Estimated by a model fitted to DFT

Task: estimate the ML-predicted HSE06 result for a K–O defect pair (K_Ge–O_i) in germanium (remark: shallow levels aren't counted).
Answer: (0/+1) thermodynamic transition level below the conduction band edge 0.45 eV

Q: What does ML-estimated HSE06 give for a Fe–Cr defect pair (Fe_Ga–Cr_i) in β-gallium oxide (C2/m) (remark: shallow levels aren't counted)?
A: The (+1/+2) thermodynamic transition level below the conduction band edge is 1.77 eV.

Task: estimate the surrogate HSE06 result for Be on C's site next to vanadium (V, which isn't a vacancy) on Si's site in 4H-SiC (P63mc) (remark: shallow levels aren't counted).
Answer: (0/+1) thermodynamic transition level below the conduction band edge 2.7 eV

Task: estimate the ML-estimated HSE06 result for an As–O defect pair (As_O–O_i) in monoclinic zirconia (P21/c) (remark: shallow levels aren't counted).
Answer: (+5/+7) thermodynamic transition level below the conduction band edge 4.95 eV

Task: estimate the ML-predicted HSE06 result for a F–S defect pair (F_O–S_O) in c-indium oxide (remark: shallow levels aren't counted).
Answer: (+3/+5) thermodynamic transition level below the conduction band edge 2.07 eV

Q: What does estimated HSE06 give for an As–Cl defect pair (As_Al–Cl_i) in alpha-alumina (remark: shallow levels aren't counted)?
A: The (-1/0) thermodynamic transition level below the conduction band edge is 3.51 eV.

Q: What does estimated HSE06 give for an As–F defect pair (As_C–F_C) in diamond (carbon) (remark: shallow levels aren't counted)?
A: The (0/+1) thermodynamic transition level below the conduction band edge is 3.55 eV.

Q: What does ML-predicted HSE06 give for an Y–Y defect pair (Y_Si–Y_Si) in alpha-quartz silica (P3221) (remark: shallow levels aren't counted)?
A: The (-2/-1) thermodynamic transition level below the conduction band edge is 4.13 eV.

Task: estimate the ML-HSE06 result for a Be–O defect pair (Be_Mo–O_i) in 2H-molybdenum disulfide (remark: shallow levels aren't counted).
Answer: (-3/-2) thermodynamic transition level below the conduction band edge 0.22 eV

Q: What does ML-estimated HSE06 give for a C–Zr defect pair (C_B–Zr_B) in h-boron nitride (P63/mmc) (remark: shallow levels aren't counted)?
A: The (0/+1) thermodynamic transition level below the conduction band edge is 2.13 eV.

Task: estimate the estimated HSE06 result for a Mn–Cu defect pair (Mn_Hf–Cu_i) in m-hafnium oxide (remark: shallow levels aren't counted).
Answer: (+1/+2) thermodynamic transition level below the conduction band edge 4.5 eV

Q: What does surrogate HSE06 give for a Ge–C defect pair (Ge_Y–C_i) in cubic yttrium oxide (Ia-3) (remark: shallow levels aren't counted)?
A: The (+1/+3) thermodynamic transition level below the conduction band edge is 3.07 eV.